Estimated by a model fitted to DFT

ML-r2SCAN+rVV10 run on thulium(0001)/strontium hydride bromide (001) junction (remark: this method failed a lab check: work of separation) finished: work of separation = 0.68 J m⁻²
ML-r2SCAN+rVV10 run on Fd-3m Ge(110) on Cmc21 Sr2Nb2O7(010) finished: work of separation = 0.73 J m⁻²
ML-r2SCAN+rVV10 run on Pa-3 FeS2(100) on Pna21 ZnGeN2(010) finished: work of separation = 2.25 J m⁻²
ML-r2SCAN+rVV10 run on SmRh(110)/AgYTe2(001) junction (remark: this method failed a lab check: work of separation) finished: work of separation = 1.36 J m⁻²
ML-r2SCAN+rVV10 run on Pnnm CrB4(101) on Fm-3m LiF(100) (remark: this method failed a lab check: work of separation) finished: work of separation = 0.54 J m⁻²
ML-r2SCAN+rVV10 run on CZTSe(100)/strontium hydride chloride (001) junction finished: work of separation = 0.24 J m⁻²
ML-r2SCAN+rVV10 run on Fm-3m HfB12(110) on Fd-3m YPt2(110) finished: work of separation = 4.34 J m⁻²
ML-r2SCAN+rVV10 run on Pm-3m Fe4N(100) on Cmcm InPO4(011) (remark: this method failed a lab check: work of separation) finished: work of separation = 2.27 J m⁻²
ML-r2SCAN+rVV10 run on AgScSe2(0001)/IGZO(11-20) junction finished: work of separation = 0.96 J m⁻²
ML-r2SCAN+rVV10 run on Fm-3m TiN(100) on Pm-3m HoTl(110) finished: work of separation = 1.64 J m⁻²
ML-r2SCAN+rVV10 run on Fd-3m NdMg2(111) on Pm-3m ErMg(111) finished: work of separation = 2.01 J m⁻²
ML-r2SCAN+rVV10 run on aluminum phosphide (110)/calcium metaniobate (100) junction finished: work of separation = 0.46 J m⁻²
ML-r2SCAN+rVV10 run on nickel antimonide (10-11)/calcium sulfide (100) junction (remark: this method failed a lab check: work of separation) finished: work of separation = 1.02 J m⁻²
ML-r2SCAN+rVV10 run on cerium(001) on top of fluorite-structured nickel disilicide (111) (remark: this method has passed no lab check, and failed one on pairs that react) finished: work of separation = 3.21 J m⁻²
ML-r2SCAN+rVV10 run on platinum(111) on top of fluorite-structured barium fluoride (110) (remark: this method failed a lab check: a work of adhesion's change between two substrates) finished: work of separation = 0.49 J m⁻²
ML-r2SCAN+rVV10 run on CuAu3(111)/Hf3AlN(001) junction finished: work of separation = 3.35 J m⁻²
ML-r2SCAN+rVV10 run on Imma BaAg2(011) on Pm-3m ThRh3(110) finished: work of separation = 2.41 J m⁻²
ML-r2SCAN+rVV10 run on ruthenium aluminide (110)/gallium(111) junction finished: work of separation = 3.36 J m⁻²
ML-r2SCAN+rVV10 run on niobium(111)/platinum(110) junction finished: work of separation = 6.64 J m⁻²
ML-r2SCAN+rVV10 run on Mn2Au(001)/HoMg(100) junction finished: work of separation = 2.78 J m⁻²
ML-r2SCAN+rVV10 run on mercury polonide (100)/scandium monoselenide (100) junction finished: work of separation = 1.15 J m⁻²
ML-r2SCAN+rVV10 run on LaRh2(111)/HfRu(111) junction finished: work of separation = 3.39 J m⁻²
ML-r2SCAN+rVV10 run on platinum(111)/indium phosphide (100) junction (remark: this method failed a lab check: work of separation) finished: work of separation = 3.42 J m⁻²
ML-r2SCAN+rVV10 run on I41/amd Sn(100) on P-6m2 ZrTe(11-20) finished: work of separation = 1.25 J m⁻²
ML-r2SCAN+rVV10 run on nickel carbide (10-14)/hexagonal cobalt(0001) junction finished: work of separation = 4.27 J m⁻²
ML-r2SCAN+rVV10 run on P63mc AlN(10-10) on Pnma LaLuO3(111) finished: work of separation = 1.96 J m⁻²
ML-r2SCAN+rVV10 run on Fm-3m HfN(100) on P2/c ScNbO4(010) (remark: this method failed a lab check: work of separation) finished: work of separation = 1.83 J m⁻²
ML-r2SCAN+rVV10 run on tantalum(110)/lithium zinc nitride (110) junction (remark: this method failed a lab check: work of separation) finished: work of separation = 3.51 J m⁻²
ML-r2SCAN+rVV10 run on P4/mmm MnPt(001) on Im-3m Na(110) finished: work of separation = 1.75 J m⁻²
ML-r2SCAN+rVV10 run on Fm-3m Pd(111) on R-3m PdCoO2(0001) finished: work of separation = 4.44 J m⁻²
ML-r2SCAN+rVV10 run on NiSi3P4(102)/magnesium titanate (10-14) junction finished: work of separation = 1.2 J m⁻²
ML-r2SCAN+rVV10 run on actinium dihydride (111)/tin selenide (010) (Cmcm) junction (remark: this method failed a lab check: work of separation) finished: work of separation = 0.83 J m⁻²